# A fitted model's guesses for known or invented materials

Within ML-r²SCAN+rVV10 with HSE06 band edges, Li on Mg's site in Mg3TeSe2 (Cc) (remark: further charges may be stable) is found to have an E(0/-) - E_VBM of 1.05 eV.

A Zn substitutional on Sc in YScO2Te (P21/m) was studied in ML-r²SCAN with HSE06 band edges (remark: further charges may be stable), where its E(0/-) - E_VBM equals 0.06 eV.